Q: What does an ML model of the study of adsorption in HSE06+D4 (starting from r2SCAN's structures) give for the (02-21) surface of Co16Si15P [R3]?
A: The E_ads(H) from HSE06+D4 is -0.54 eV.

Q: What does ML-RPBE give for the (11-3) surface of ZrCo3Bi2 [C2/m, no. 12]?
A: The RPBE adsorption energy of H is -0.37 eV.

Task: estimate the ML-RPBE result for the (001) surface of Y2HfO5 [C2/m].
Answer: RPBE adsorption energy of O 2.48 eV

Q: What does an ML model of the study of adsorption in HSE06 (starting from r2SCAN+rVV10's structures) give for the (100) surface of NaScSe2 [Fd-3m, no. 227]?
A: The HSE06 adsorption energy of CO is -0.50 eV.

Q: What does ML-r2SCAN meta-GGA give for the (114) surface of Sc3ZrIn12 [P4/mmm]?
A: The N adsorption energy (r2SCAN) is -0.75 eV.

Q: What does ML-RPBE give for the (310) surface of SnCu4P2 [P4_2/mnm, no. 136]?
A: The RPBE adsorption energy of H is -0.08 eV.

Q: What does an ML model of the study of adsorption in HSE06+D4 (starting from r2SCAN's structures) give for the (10-10) surface of Ni2Hf3S6 [P31m, no. 157]?
A: The E_ads(S) from HSE06+D4 is -1.30 eV.

Q: What does an ML model of the study of adsorption in HSE06 (starting from r2SCAN's structures) give for the (0001) surface of Mg2Cd4Sn3Se9 [P3, no. 143]?
A: The HSE06 ΔE_ads(S) is 0.74 eV.

Q: What does ML-RPBE give for the (10-17) surface of NdTiO3 [R-3c, no. 167]?
A: The RPBE adsorption energy of N is -1.21 eV.

Task: estimate the ML-r2SCAN meta-GGA result for the (001) surface of Al4Si5As3 [P4mm, no. 99].
Answer: H adsorption energy (r2SCAN) -0.34 eV

Q: What does an ML model of the study of adsorption in HSE06+D4 (starting from r2SCAN+rVV10's structures) give for the (01-14) surface of La2ScN3 [P-3m1, no. 164]?
A: The E_ads of CO (HSE06+D4) is -1.70 eV.

Task: estimate the ML-RPBE result for the (10-10) surface of NbCoC2 [P6_3/mmc, no. 194].
Answer: RPBE adsorption energy of C 2.13 eV